# A fitted model's guesses for materials that may not exist

B₂InGaN₄ (space group Pmn2₁), (010)-oriented surface by an ML model of the study of adsorption in HSE06 (starting from r2SCAN+rVV10's structures) => HSE06-calculated sulfur adsorption energy ΔE_S 0.21 eV
TaAl2 (space group I41/amd), (116) surface by an ML model of the study of adsorption in HSE06 (starting from r2SCAN's structures) => HSE06-calculated hydrogen adsorption energy ΔE_H -0.66 eV
Ti3Re2Ga (space group P4/mmm), (001) surface by an ML model of the study of adsorption in HSE06+D4 (starting from r2SCAN's structures) => HSE06+D4 adsorption energy of hydrogen -0.97 eV
ScCu₅ (space group F-43m), (100)-oriented surface by ML-RPBE => Ead of O using RPBE -1.52 eV
ZnP₂ (zinc diphosphide) (space group P2₁/c), (010)-oriented surface by an ML model of the study of adsorption in HSE06 (starting from r2SCAN's structures) => HSE06-calculated sulfur adsorption energy ΔE_S -0.14 eV
Hf₂Ta₃Ge₄ (space group P2₁/c), (111)-oriented surface by ML-RPBE => Ead of O using RPBE -1.94 eV
Ca₁₁Ni₉Se₁₂S₆ (space group P6₃/m), (10-10)-oriented surface by ML-RPBE => Ead of C using RPBE 3.64 eV
CoNi₅Pd₂ (space group Immm), (123)-oriented surface by ML-RPBE => Ead of O using RPBE 0.29 eV
AsGeTe₃ (space group P-31m), (0001)-oriented surface by an ML model of the study of adsorption in HSE06 (starting from r2SCAN+rVV10's structures) => ΔE_ads(CO) at the HSE06 level 0.00 eV
ZnTaWN₃ (space group P4/mmm), (001)-oriented surface by an ML model of the study of adsorption in HSE06 (starting from r2SCAN's structures) => HSE06-calculated oxygen adsorption energy ΔE_O -0.20 eV
V₃Rb₃Ge₂ (space group R32), (10-11)-oriented surface by an ML model of the study of adsorption in HSE06 (starting from r2SCAN's structures) => ΔE_ads(H₂O) at the HSE06 level -0.62 eV
ScLi₂Bi₂ (space group Pmmm), (112)-oriented surface by an ML model of the study of adsorption in HSE06 (starting from r2SCAN's structures) => HSE06-calculated sulfur adsorption energy ΔE_S -1.37 eV